Provenance: each value below was estimated by a machine-learned model emulating the named method, and none was calculated or measured. Some random noise has been added.

The ML-r2SCAN value of the interface segregation energy for the N interstitial at the interface of Si(111) with an overlayer of ErS (remark: an idealized interface) is -1.93 eV.
For the interfacial segregation energy for a single Zn atom replacing Si where CuSe2 meets Si(001) (remark: an idealized interface), the ML-r2SCAN value is about -2.4 eV.
ML-r2SCAN predicts the bulk-to-interface segregation energy for interstitial Sc at the interface of Ca5Ge3 on Ge(001) (remark: an idealized interface) to be about -0.83 eV.
Question: For a substitutional Te atom placed at the Pb-on-Ge(001) interface (remark: an idealized interface), what is the interfacial dopant segregation energy in ML-r2SCAN? Answer: -2.3 eV.
For the segregation energy (final minus initial energy as the dopant leaves the semiconductor interior for the best interface site) for the ScGe/Si(110) interface with an interstitial H atom (remark: an idealized interface), the ML-r2SCAN value is -1.5 eV.
In the ML-r2SCAN description of an extra Hf atom between lattice sites at the Ge(001) face beneath a layer of Os (hcp) (remark: an idealized interface), the segregation energy per dopant atom is -3.6 eV.
Going by ML-r2SCAN, the segregation energy (energy change on moving the dopant from inside the semiconductor to its most stable interface site) for interstitial Pt at the Y3Au2/Si(001) interface (remark: an idealized interface) should be about -2.49 eV.
